Approximate values from a learned model for real and hypothetical materials (not simulated directly).

[ML-r2SCAN+U] NbTiO4 (Imm2): net magnetic moment = 0.054 μB per atom